Rough figures, taken from calculations and perturbed at random

According to approximate HSE06, a pair made of Ta replacing Hf and Sr replacing Hf in monoclinic hafnium oxide (P2₁/c) has a binding energy (positive if they attract) (Fermi level at mid-gap) of 0.74 eV.
According to approximate HSE06, Ga on Hf's site next to La on Hf's site in HfZrO4 (Pc) (an ordered alloy) (remark: the host may rearrange around Ga_Hf–La_Hf(0)) has a binding energy (positive if they attract) (between neutral defects) of 1.69 eV.
At the approximate HSE06 level, a pair made of O replacing C and B replacing C in 4H-silicon carbide shows a binding energy (positive if they attract) (B_C(-1) + O_C(+2) → B_C–O_C(+1)) of 1.07 eV.
According to approximate HSE06, a pair made of a Be interstitial defect and Fe replacing Ga in alpha-gallium nitride has a binding energy (positive if they attract) (Fe_Ga(-1) + Be_i(+2) + e⁻ → Fe_Ga–Be_i(0)) of 2.26 eV.